KAg2IrCl6 (R-3) by ML-r2SCAN+rVV10 -> in-plane (ab) hole effective mass 3.4 m₀